Machine-learning estimates (not first-principles results)

With ML-RPBE, we obtain for the Y₂Mg₃Sc₆NbC₃ (010) surface (space group Pmm2, orthorhombic) a ΔE_CH₃* (RPBE) of 0.00 eV. With ML-RPBE, we obtain for the Th₂Rh₆H (110) surface (space group Fm-3m, cubic) a RPBE ΔE_ads(*S) of -2.35 eV. Calculations on the SrLa₈Co₂ (312) surface (space group C2/m, monoclinic) with ML-r2SCAN yield an energy of oxygen adsorption with the regularized-restored SCAN (r²SCAN) functional of -3.35 eV. With an ML model of the study of adsorption in HSE06+D4 (starting from r²SCAN's structures), we obtain for the FeTi₃Te₆ (14-50) surface (space group R-3, rhombohedral) a HSE06-D4 adsorption energy of CO of -1.21 eV. Calculations on the HfAgAs (112) surface (space group I4/mmm, tetragonal) with an ML model of the study of adsorption in HSE06 (starting from r²SCAN's structures) yield an energy of hydrogen adsorption with the Heyd–Scuseria–Ernzerhof (HSE06) functional of -0.51 eV. Calculations on the Na₂ZnTiO₄ (010) surface (space group Pc, monoclinic) with ML-r2SCAN yield an adsorption energy of H₂O calculated with the r²SCAN functional of -1.05 eV. Calculations on the (210) surface of Na2MgGeO4 (space group I-4) with an ML model of the study of adsorption in HSE06 (starting from r²SCAN's structures) yield an E_ads of CO (HSE06) of -0.65 eV. With an ML model of the study of adsorption in HSE06 (starting from r²SCAN's structures), we obtain for the Dy₃GaSi₂Ni₃ (110) surface (space group P-4, tetragonal) an energy of sulfur adsorption with the Heyd–Scuseria–Ernzerhof (HSE06) functional of -2.97 eV. With an ML model of the study of adsorption in HSE06+D4 (starting from r²SCAN's structures), we obtain for the Ra₂MoGe₂O₇ (101) surface (space group P-42₁m, tetragonal) a HSE06-D4 adsorption energy of H₂O of -1.11 eV. With an ML model of the study of adsorption in HSE06+D4 (starting from r²SCAN's structures), we obtain for the La₄BiNS₂ (010) surface (space group Cmcm, orthorhombic) a HSE06+D4 adsorption energy of hydrogen of -0.60 eV. Calculations on the RbZnAuS₂ (010) surface (space group Cmme, orthorhombic) with an ML model of the study of adsorption in HSE06+D4 (starting from r²SCAN+rVV10's structures) yield a HSE06-D4 adsorption energy of CO of -0.20 eV. With ML-RPBE, we obtain for the (112) surface of BaMg2Zn4 (space group I4/mmm) a ΔE_OH* (RPBE) of -1.24 eV. With ML-RPBE, we obtain for the Cr₃MnSc₂ (110) surface (space group P4mm, tetragonal) a ΔE_NH₃* (RPBE) of -0.86 eV. With ML-RPBE, we obtain for the Fe₃Ge (100) surface (space group Pm-3n, cubic) a RPBE ΔE_ads(*H) of -0.54 eV. Calculations on the (10-14) surface of SrMgCu2 (space group R-3m) with ML-r2SCAN yield an adsorption energy of NH₃ calculated with the r²SCAN functional of -0.74 eV. Calculations on the (0001) surface of Ti26Ge2C3N6 (space group P-31m) with an ML model of the study of adsorption in HSE06+D4 (starting from r²SCAN's structures) yield a HSE06-D4 adsorption energy of NH₃ of -1.68 eV. With ML-RPBE, we obtain for the Mn₃Ni₅ (111) surface (space group P2/m, monoclinic) a ΔE_OH* (RPBE) of -0.49 eV. With ML-r2SCAN, we obtain for the pseudobrookite-type FeTi₂O₅ (110) surface an adsorption energy of COOH calculated with the r²SCAN functional of -0.76 eV. With ML-r2SCAN, we obtain for the ZrMgSi (101) surface (space group Pnma, orthorhombic) an energy of hydrogen adsorption with the regularized-restored SCAN (r²SCAN) functional of -1.09 eV. With ML-RPBE, we obtain for the (112) surface of LaNiIrAs2 (space group P4/nmm) a RPBE ΔE_ads(*O) of 0.30 eV. Calculations on the LiZnSCl (11-20) surface (space group R3m, rhombohedral) with ML-RPBE yield a RPBE ΔE_ads(*O) of 1.85 eV. With ML-RPBE, we obtain for the ScNbO₃ (0001) surface (space group R-3, rhombohedral) a RPBE ΔE_ads(*H) of -0.40 eV. With ML-RPBE, we obtain for the Nb₂MnRh₅ (101) surface (space group Pbam, orthorhombic) a RPBE ΔE_ads(*O) of -1.13 eV. With an ML model of the study of adsorption in HSE06+D4 (starting from r²SCAN's structures), we obtain for the (001) surface of Y5Ir2O12 (space group C2/m) a HSE06+D4 adsorption energy of sulfur of 0.00 eV. Calculations on the CuAuSb₂ (010) surface (space group Amm2, orthorhombic) with an ML model of the study of adsorption in HSE06+D4 (starting from r²SCAN's structures) yield a HSE06-D4 adsorption energy of CO of -0.45 eV. Calculations on the GeY₄Se₇ (0001) surface (space group P-3m1, trigonal) with ML-RPBE yield a ΔE_OH* (RPBE) of 1.00 eV. With ML-RPBE, we obtain for the Sr₃La₂Tm₄Sb₆ (100) surface (space group P4/mbm, tetragonal) a ΔE_CO* (RPBE) of -2.15 eV. With ML-RPBE, we obtain for the (100) surface of LaAu4Ge2 (space group P42/mnm) a RPBE ΔE_ads(*H) of 0.07 eV. Calculations on the Ba₂IrB₁₈ (113) surface (space group P4/mmm, tetragonal) with ML-r2SCAN yield an adsorption energy of OH calculated with the r²SCAN functional of -1.75 eV. With ML-RPBE, we obtain for the (010) surface of CdZnSb4 (space group F222) a ΔE_CO* (RPBE) of -0.09 eV. Calculations on the Mg₂Nb₅ (0001) surface (space group P6₃/mmc, hexagonal) with ML-RPBE yield a ΔE_OH* (RPBE) of -1.54 eV. Calculations on the Ca₃LaAl₂Ga₂CoTe₁₂ (100) surface (space group P4/nbm, tetragonal) with an ML model of the study of adsorption in HSE06+D4 (starting from r²SCAN+rVV10's structures) yield a HSE06+D4 adsorption energy of hydrogen of 0.37 eV.